Learned estimates of DFT results for real and hypothetical materials.

Compound & Symmetry & System & Functional & Remark & Result \\
\hline
β-Al₀.₂₅In₀.₂₅Ga₁.₅O₃/β-Ga₁.₅Al₀.₅O₃ heterojunction, strained to β-Al₁.₅Ga₀.₅O₃ (010) & - & - & an ML model of a dielectric-dependent hybrid with spin–orbit coupling & this method failed a lab check & conduction band offset E_c(β-Al₀.₅Ga₁.₅O₃) − E_c(β-Al₀.₂₅In₀.₂₅Ga₁.₅O₃) 0.6 eV \\
TiAl(101) on Nb-ended Nb2AlC(0001) (211 MAX structure) & - & - & ML-r2SCAN+rVV10 & this method failed a lab check & ideal work of separation 4.4 J/m² \\
RbCa₂₆Se₂₆F & R3m, No. 160 & - & ML-HSEsol & - & predicted band gap 2.9 eV \\
AgCu₂PSe₄ & I4̄2m, No. 121 & Co_{Cu} center, Δμ at the growth limit of lowest defect ΔH_f & ML-r2SCAN with HSE06 band edges & further charges may be stable & formation energy (E_F = E_g/2) 0.8 eV \\
Ni₂PdTe₆ & P3̄1m, No. 162 & - & ML-r²SCAN & - & intrinsic resistivity at 300 K 27 μΩ cm \\
Sr₂MgTeO₆ & Fm3̄m, No. 225 & - & ML-r2SCANh & - & low-frequency dielectric constant 15 \\
Nb5As4 & P21/c & (100) surface & ML-r²SCAN & - & E_surf 1.2 J/m² \\
La₀.₆₆Si₀.₃₄O₁.₃₈₆N₀.₁₈₉ glass & - & - & ML-r²SCAN & a learned potential made the glass & predicted band gap including tail states 3.5 eV \\
Ag2GeTe2Se & Cmc21 & (110) surface, from the bulk band edges & ML-HSE06 & - & ionization potential 5.4 eV \\
ordered Ga₀.₇₅In₀.₂₅P & P4̄3m, No. 215 & Gaᵢ center & ML-r2SCAN with HSE06 band edges & further charges may be stable & charge-state transition level (+/0) referenced to the VBM 2.1 eV \\
RuAl(110) on top of SiO₂(111) (α-cristobalite structure) & - & - & ML-r2SCAN+rVV10 with HSE06 band edges & - & Schottky barrier height for electrons 4.5 eV \\
In0.1875Ga0.8125As0.75Sb0.25/AlP0.375Sb0.625 on GaAs(001) & - & - & ML-HSE06 with spin–orbit coupling & this method failed a lab check & valence band offset E_v(In₀.₁₈₇₅Ga₀.₈₁₂₅As₀.₇₅Sb₀.₂₅) − E_v(AlP₀.₃₇₅Sb₀.₆₂₅) 0.2 eV \\
HoRh₂Ge₂ & I4/mmm, No. 139 & - & ML-r²SCAN & - & bulk elastic modulus 149 GPa \\
Sc₉Ge₃MoSe₂₁ & P1̄, No. 2 & - & ML-HSE06 & - & predicted band gap 1.3 eV \\
largely disordered PtSn/HfO₂ & - & - & ML-r²SCAN & a learned potential made the glass; this method failed a lab check & effective work function of the metal on the dielectric 4.5 eV \\
HfTiN2 & I41/amd & (310) surface & ML-r²SCAN & - & vacuum work function 2.4 eV \\
Ge0.9375Sn0.0625/Si0.84375Ge0.15625 on Ge(001) & - & - & ML-HSE06 with spin–orbit coupling & this method failed a lab check & conduction band offset E_c(Si₀.₈₄₃₇₅Ge₀.₁₅₆₂₅) − E_c(Ge₀.₉₃₇₅Sn₀.₀₆₂₅) -0.6 eV \\
Mg₆NiO₈ & Fm3̄m, No. 225 & Mn_{Ni} center & an ML model of the study of a defect (r2SCAN, against HSE06's band edges, with one trapped carrier's self-interaction removed) & further charges may be stable & formation energy of the defect with the Fermi level at mid-gap, under growth conditions that favour it 0.3 eV \\
amorphous La49Si38Ti13 oxynitride with 11% N & - & - & ML-r2SCAN+rVV10 & a learned potential made the glass & ρ 4.9 g cm⁻³ \\
ordered Hg₀.₂₅Zn₀.₇₅ & Pm3̄m, No. 221 & - & ML-r²SCAN & without LO-TO splitting & maximum zone-center phonon frequency (no LO-TO splitting) 154 cm-1 \\
SnAg₂Al₃ & C2/m, No. 12 & - & ML-r²SCAN & - & predicted band gap 0.0 eV \\
HoScMg₆ & P4/mmm, No. 123 & - & ML-r²SCAN & - & ΔH_f -0.1 eV per atom \\
Ti(0001) on top of YTaO₄(1̄11) (M′-fergusonite structure) & - & - & ML-r2SCAN+rVV10 & this method failed a lab check & ideal work of separation 2.5 J/m² \\
HgSO4·3H2O & Cc & - & ML-r²SCAN & - & high-frequency dielectric constant 2.8 \\